triclinic Cr8ScMgBa8F45 (P1, #1)
functional: ML-r2SCAN+U
FM stabilisation energy against the most favourable competing order: -1 meV per magnetic atom

tetragonal MoSeF2 (P4/mmm, #123)
functional: ML-r2SCAN+rVV10
FM stabilisation energy against the most favourable competing order: -28 meV per magnetic atom

trigonal CoFe3Sb4 (P-3m1, #164)
functional: ML-DFT-r2SCAN
FM stabilisation energy against the most favourable competing order: -31 meV per magnetic atom

hexagonal Cu3Mg3Sc4 (P63/mmc, #194)
functional: ML-DFT-r2SCAN
FM stabilisation energy against the most favourable competing order: 2 meV per magnetic atom